1. Sr4InGaSn6Rh8 (R-3m, rhombohedral): ML-r²SCAN interband ε2 (3 eV) 7.20
2. HfTi2Mn6Sn6Ir (P-6m2, hexagonal): ML-r²SCAN reflectance (dip in reflectance) 46.0 %